Estimates, from a fitted model

Columns: ML-estimated shear modulus [GPa]; ML-estimated hardness [HV]; ML-estimated melting point [K]
Nd0.87Y0.13 | 16.4 47.1 1228
Be2SnSiAs4 | 50 762 1409
Mn2Al3ZnAs5 | 33.7 458 1421
Sm2SrGa2O7 | 83 1002 1861
GdZnSn | 43.2 287 1565
Cd2AgBSe4 (I-42m, No. 121) | 17.9 207 1098
rubidium strontium fluoride (RbSrF3) | 21.8 89 1373
Mg0.59Ru0.41In | 42.4 360 1176
La3TaTeO10 | 58 619 2083
lithium hexafluorostannate (Li2SnF6) | 31.0 205 996
Al2Zn3Si3O12 (Ia-3d, No. 230) | 90 1486 1778
CrCoCu | 80 295 1363
PrY2S4Cl | 34.1 271 1730
InSb0.14P0.86 | 31.3 439 1157
Cs8Al44 | 28.2 342 982
Al2Fe3C3O12 | 63 652 1354
Ga6P | 35.9 366 544
Mg3Sc2Sn18 | 21.8 120 760
Zn0.03Mg0.97F2 | 54 421 1478
Sr3Lu2O5H2 | 57 548 1865
N2Se3 | 9.1 94 432
Al2BaGd2S7 | 28.3 341 1546
La0.9988Sr0.0012CS3 (Pnma, No. 62) | 20.9 188 1268
AlTa2N | 112 563 2314
Sr0.1Ba0.9O | 36.7 370 2072
Cl5Ga6 | 9.9 86 450
HgSe2 | 16.1 102 787
K2CeI6O18 | 16.0 234 762
SiMo5C2 | 130 1217 2395
Mg3Al2Ge1.2Si1.8O12 | 88 1408 1857
RbHfAgSe3 | 17.8 145 1277
PGa2N | 77 1237 1699